{"compound": "Mn7GaN2 (manganese gallium nitride)", "space_group": "P4/mmm", "method": "ML-r2SCAN meta-GGA", "C11 [GPa]": 232}
{"compound": "CaCo3O14Sb4", "space_group": "P21/c", "method": "ML-r²SCAN+U", "splitting between the top valence band and the next same-spin band [eV]": 0.001}
{"compound": "Ca-Zn-Ag-Rh compound Ca6Zn2Ag8Rh", "space_group": "P4/mmm", "method": "ML-r2SCAN meta-GGA", "ρ_calc [g/cm³]": 5.91}
{"compound": "YRh3Si7 (yttrium rhodium silicide)", "space_group": "R-3c", "method": "ML-r2SCAN meta-GGA", "reflectance R(λ_dip) [%]": 47.2}